Surrogate-model predictions for real and hypothetical materials (not first-principles results):

When BaGe2F6 (space group C2/c) is calculated with ML-r²SCAN, the electron effective mass is 1.53 mₑ. When orthorhombic BSc$_{3}$Se$_{6}$ (space group Cmc2$_{1}$) is calculated with ML-r²SCAN, the optical dielectric constant calculated with r2SCAN is 8.8. We ran ML-r2SCAN+rVV10 on monoclinic S$_{4}$Se$_{4}$TlV$_{4}$ (space group Cm) (remark: without LO-TO splitting) and found that its highest optical phonon frequency at Γ is 414 cm⁻¹. When an Au$_{3}$Ga electrode on ZrO$_{2}$ is calculated with ML-r²SCAN (remark: a learned potential made the glass), the unrelaxed work of adhesion is 0.97 J m-2. We ran ML-r2SCAN+rVV10 with HSE06 band edges on monolayer SnS on Zn(0001) (remark: this method failed a lab check) and found that its Schottky barrier to the conduction band is 0.89 eV. When a (01$\bar{1}$2)-oriented surface of rhombohedral BN$_{5}$Sc$_{4}$ (space group R$\bar{3}$m) is calculated with ML-r²SCAN, the ionization energy is 3.88 eV. We ran ML-HSE on a (0001)-oriented surface of stronadelphite (strontium fluoroapatite) (from the bulk band edges) and found that its ionization energy is 6.67 eV. When triclinic BiLa$_{2}$Nb$_{2}$O$_{16}$SmTa$_{2}$ (space group P1) is calculated with ML-r²SCAN, the compression modulus is 139 GPa. When non-crystalline Ge$_{0.09}$As$_{0.16}$S$_{0.75}$ is calculated with ML-r2SCAN+rVV10 (remark: a learned potential made the glass), the ΔE$_{f}$ is -0.07 eV/atom. When amorphous W68Ta22Nb10 oxide is calculated with ML-r2SCAN with HSE06's shift (remark: a learned potential made the glass; this method failed a lab check), the estimated Tauc gap is 4.00 eV. When orthorhombic Al$_{2}$CsI$_{7}$ (space group Pnma) is calculated with ML-HSE, the estimated band gap is 4.14 eV. When trigonal O$_{6}$SSnZn (space group P$\bar{3}$1c) is calculated with ML-r²SCAN, the hole effective mass is 3.6 mₑ.